About these data: all values are estimated by a machine-learned model of the named method and are neither calculated nor measured. Some random noise has been added.

The ML-HSE06 number for the pair binding strength (energy by which the neutral pair lies below its separate neutral constituents) of the first-neighbour pair formed by one As atom in place of a host Si atom and one Sb atom in place of a host Si atom in SiGe, ordered as zinc blende (the real alloy is random) is 0.4 eV.
The value we adopt for the ML-HSE06 binding energy of a complex of a single As atom replacing O and In on the Hf sublattice at nearest-neighbour separation in monoclinic HfO2 (remark: all defects neutral) is 1.5 eV.
The relaxed work of separation (impurity left on the energetically preferred surface) obtained with ML-r2SCAN for the Ir(111)/orthorhombic perovskite-type CaSnO3(001) stack with B at a coverage of 0.36 ML between the layers (remark: not checked against measurements) is 2.2 J/m2.
The ML-r2SCAN work of separation (relaxed separated slabs minus the joined interface, per unit area, with the impurity on its preferred side) for an interface holding 2/3 ML of P between Rh(001) and BaWO4(001) (scheelite structure) (remark: not checked against measurements) is 0.02 J/m².
With exchange and correlation described by ML-HSE06, the pairwise binding energy for one Cl atom in an interstitial position adjacent to F occupying one O site in α-Al2O3 (remark: all defects neutral) is 6.09 eV.
If you need the segregation energy per atom (most stable interface position minus a position inside the semiconductor) for one Sn atom in place of a host Si atom at the boundary between SiGe(001) and a film of V (remark: an idealized interface), ML-r2SCAN gives -0.8 eV.
For Ta at an interstitial site placed at the Hf5Si3-on-Si(111) interface (remark: an idealized interface), we find the ML-r2SCAN segregation energy per dopant atom to be about -2.9 eV.
ML-r2SCAN predicts the work of separation for a film of Au(111) on wolframite-type MgWO4(010) with 5.1e14 F atoms per square centimetre at the interface (remark: not checked against measurements) to be 0.80 J/m².
We report the ML-r2SCAN segregation energy per dopant atom for the C49-TiSi2/Ge(001) interface with P on a host lattice site (remark: an idealized interface) as about -1.7 eV.
For a system consisting of substitutional P at the interface that Si(111) forms with NbPt2 (remark: an idealized interface), the ML-r2SCAN bulk-to-interface segregation energy is -0.95 eV.
